Estimates, from a fitted model

For each compound: ML-estimated resistivity [μΩ·cm]; ML-estimated shear modulus μ [GPa]; ML-estimated thermal conductivity [W/(cm K)]
CaRu2Rh10 | 22.7, 110, 0.366
Ga2H4Mg5 | 19.2, 26, 0.396
W0.7Mo0.3C1.007 | 19.4, 290, 0.96
BaInPd2 | 30.6, 21, 0.260
Hf3Mg2Si3As2 | 84, 73, 0.114
CaCo6Mg4 | 46.3, 40, 0.190
CoSi3Yb | 56, 64, 0.182
Rh3Ni2Ga7 | 22.5, 66, 0.350
As2Cr2Rb | 166, 21, 0.057
PtIrI2 | 80, 19, 0.070
Ti0.57Ni1.43 | 39.3, 80, 0.235
SrCr2Bi2 | 70, 20, 0.124
Co0.1Cu0.9 | 6.4, 52, 1.18
YbFe5Ge5 | 119, 75, 0.0351
GdSnAu2 | 39.6, 23, 0.196
PrB2Si2 | 27.3, 90, 0.367
Zr4Ca2O | 62, 41, 0.086
RbCoSi | 61, 12, 0.120
Eu0.08Ba0.92 | 80, 5.6, 0.0199
Fe2Ru | 23.9, 120, 0.410
Ni3O | 36.1, 65, 0.242
Sr2LiCoSi2 | 117, 29, 0.0219
YbRh2Sn2 (#139) | 35.8, 36, 0.231
LuAl2Fe9Co | 66, 71, 0.148